# Values estimated by a neural network for known or invented materials (not simulated directly)

ML-HSE06 gives C5H12CuIN2S (P-1) an ion-clamped dielectric constant of 3.00.
ML-r2SCAN and r2SCAN+rVV10 predicts that SrGeSe3 (C2/m) has an ion-clamped dielectric constant of 6.31.